Estimates, from a fitted model

For each compound: ML-estimated bulk modulus [GPa]; ML-estimated highest phonon frequency ω_max [cm⁻¹]
Bi1.64In0.36Se3 is 44.4, 186
Zn2H2CO5 is 65, 3248
Li3DyAs2 is 53, 359
Ti2MoN is 214, 637
BaFe2F8 is 44.8, 635
Pnma Cu2SiO4 is 100, 981
LaOs2Se2 is 114, 252
HfO4Pt is 241, 772